Machine-learning estimates, not calculations

SiC in P63mc, #186, interstitial N diffusion, 4H, q=-2 by ML-predicted r2SCAN => migration barrier 2 eV